Estimates for ideal, clean interfaces

ε-GaSe (0001)/cubic ZnS (111)B stack by surrogate r2SCAN+rVV10 -> interfacial work of separation 0.3 J/m²
TaN (10-10) (P-6m2)/trigonal Ta2C (10-10) stack by surrogate r2SCAN+rVV10 -> interfacial work of separation 3.93 J/m²
Pbcn MgTe2O5(001) on Fd-3m Lu2Sn2O7(110) by surrogate r2SCAN+rVV10 -> interfacial work of separation 0.76 J/m²
hexagonal NiSb (10-10)/orthorhombic Ca2Sn (100) stack by surrogate r2SCAN+rVV10 (remark: this method failed a lab check: work of separation) -> interfacial work of separation 1.52 J/m²
Im-3m Li(110) on I4/mmm NbPd3(001) by surrogate r2SCAN+rVV10 -> interfacial work of separation 2.62 J/m²
CsCl-type LiTl (100)/orthorhombic PdSi (101) stack by surrogate r2SCAN+rVV10 -> interfacial work of separation 2.03 J/m²
Nb(110) on Ni2B(112) (CuAl2 structure) by surrogate r2SCAN+rVV10 (remark: this method has passed no lab check, and failed one on pairs that react) -> interfacial work of separation 4.66 J/m²
fcc Ag (110)/D022 NbGa3 (101) stack by surrogate r2SCAN+rVV10 -> interfacial work of separation 2.2 J/m²